Estimates, from a fitted model

Columns: ML-estimated formation enthalpy [eV atom⁻¹]; ML-estimated thermal conductivity [W/(cm K)]; ML-estimated highest phonon frequency [cm⁻¹]
Ba5Sb2 = -0.9 0.0098 120
Fe2Cs5GeCl15 = -1.7 0.0077 350
RbAgS = -0.79 0.0081 240
CeNaRb2Cl6 (Fm-3m, No. 225) = -2.4 0.0083 260
SeCF3 = -1.3 0.0167 1400
Na2ZrO3 = -2.9 0.0418 570
lithium monoboride (Fd-3m, No. 227) = -0.25 0.255 950
Mn2Pr = -0.04 0.0348 240